# Approximate values from a learned model for materials that may not exist (not first-principles results)

According to ML-r²SCAN, AgGaS2 in I-42d has an average linear thermal expansivity at room temperature of 7 ppm/°C.
At the ML-r2SCAN, quasi-harmonic to first order level, Al4Si2C3O4 in Cc shows a direction-averaged linear expansion coefficient αL(300 K) computed with the r2SCAN functional of 3 ppm/°C.
According to ML-r²SCAN, zinc blende BeO has an average linear thermal expansivity at room temperature of 5 ppm/°C.
According to ML-r2SCAN, quasi-harmonic to first order, PrW2Si2C in Fm-3m has a direction-averaged linear expansion coefficient αL(300 K) computed with the r2SCAN functional of 7 ppm/°C.
According to ML-r2SCAN, quasi-harmonic to first order, Sr5GeP2 in P212121 has a direction-averaged linear expansion coefficient αL(300 K) computed with the r2SCAN functional of 15 ppm/°C.
According to ML-r2SCAN, quasi-harmonic to first order, YTaN2 in P4mm has a direction-averaged linear expansion coefficient αL(300 K) computed with the r2SCAN functional of 6 ppm/°C.
At the ML-r2SCAN, quasi-harmonic to first order level, Hf2MnZnBPt in Cmmm shows a direction-averaged linear expansion coefficient αL(300 K) computed with the r2SCAN functional of 9 ppm/°C.
According to ML-r2SCAN, quasi-harmonic to first order, Hf3TiCu3 in P6mm has a direction-averaged linear expansion coefficient αL(300 K) computed with the r2SCAN functional of 9 ppm/°C.
According to ML-r2SCAN, quasi-harmonic to first order, YHf3N4 in R-3m has a direction-averaged linear expansion coefficient αL(300 K) computed with the r2SCAN functional of 7 ppm/°C.
According to ML-r2SCAN, quasi-harmonic to first order, Sc3Ni2Os4 in Cmcm has a direction-averaged linear expansion coefficient αL(300 K) computed with the r2SCAN functional of 7 ppm/°C.
According to ML-r2SCAN, quasi-harmonic to first order, ScCuSi in P-62m has a direction-averaged linear expansion coefficient αL(300 K) computed with the r2SCAN functional of 12 ppm/°C.
According to ML-r²SCAN, Ti3Cu in Pm-3n has an average linear thermal expansivity at room temperature of 9 ppm/°C.
At the ML-r2SCAN, quasi-harmonic to first order level, Zr2TiO6 in Pbcn shows a direction-averaged linear expansion coefficient αL(300 K) computed with the r2SCAN functional of 7 ppm/°C.
At the ML-r2SCAN, quasi-harmonic to first order level, La4Th3AlGa3N6 in Pm shows a direction-averaged linear expansion coefficient αL(300 K) computed with the r2SCAN functional of 9 ppm/°C.
At the ML-r2SCAN, quasi-harmonic to first order level, Nb4Os2C in Fd-3m shows a direction-averaged linear expansion coefficient αL(300 K) computed with the r2SCAN functional of 6 ppm/°C.
According to ML-r2SCAN+rVV10, quasi-harmonic to first order, Zn2SiS4 in I-42m has a direction-averaged linear expansion coefficient αL(300 K) computed with the r2SCAN functional of 8 ppm/°C.